Output of a DFT surrogate (not calculations)

ML-HSE06 predicts that NiSiTeS2 in C2/m has a predicted energy gap of 1.58 eV.